Estimates for ideal, clean interfaces

Cr3C2(001) on top of V(110)
functional: ML-r2SCAN+rVV10
ideal work of separation: 5.96 J/m2

Fd-3m LuRh2(100) on Cmcm ScGe(111)
functional: ML-r2SCAN+rVV10
ideal work of separation: 3.19 J/m2